According to ML-hybrid DFT (HSE06), amorphous Al54Si46 oxynitride with 34% N (remark: a learned potential made the glass) has an estimated gap with tail states of 4.35 eV.
At the ML-DFT (r2SCAN) level, Yb and Fe on each other's sites in YbFeSi4Hg2O13 (space group P21) (charge: 0) shows an energy to exchange two nearby atoms of 1.27 eV.
At the ML-r2SCAN with HSE06 band edges level, Si_As in löllingite (FeAs2) (remark: further charges may be stable) shows a transition level above valence band (0/-1) of 0.57 eV.
At the ML-r2SCAN+U level, potassium zinc cobalt fluoride (K2ZnCoF6) (space group P4/mmm) shows a bulk modulus of 82 GPa.
According to ML-DFT (r2SCAN), silver antimonide (Ag2Sb) (space group P-62c) has an estimated band gap of 0.00 eV.
At the ML-r2SCAN+rVV10 level, amorphous Mo90Hf10 oxide (remark: a learned potential made the glass) shows a formation energy of -2.37 eV/atom.
According to ML-r2SCAN+rVV10, gallium tin selenide (GaSn4Se6) (space group Cc) has a plasma frequency of 1.39 eV.
At the ML-HSE06+D3 level, lead calcium fluoride (PbCaF4) (space group Pccn) shows a formation energy of -3.31 eV per atom.
According to ML-r2SCAN+rVV10 with HSE06 band edges, P-3m1 TiSe2(0001) on P-6m2 InSe(0001) (remark: this method failed a lab check) has an electron barrier of 0.76 eV.
At the ML-r2SCAN with HSE06 band edges level, Mg_Ga in Ga2SrGe2O8 (space group P21/c) (remark: further charges may be stable) shows a transition level above valence band (0/-1) of 1.98 eV.
At the ML-DFT (r2SCAN) level, HfZrO (space group P21/c) shows an estimated band gap of 0.00 eV.
According to ML-hybrid DFT (HSE06), Cr3Co5Ca4Sr4O24 (space group Cmc21) has an estimated band gap of 0.82 eV.
At the ML-r2SCAN+rVV10 level, Sb3Te5Se2S10 (space group P1) shows an estimated band gap of 0.23 eV.
At the ML-DFT (r2SCAN) level, Hf7Al2C5 (space group R-3m) shows a shear modulus of 137 GPa.
According to ML-RPBE, the (110) face of kesterite SnCdAg2Se4 has an adsorption energy of COOH by RPBE of 0.24 eV.
According to ML-r2SCAN+rVV10 with HSE06 band edges, Sr3GaN3 (0001) on ZnGeO3 (0001) has a valence offset (film less substrate) of 2.80 eV.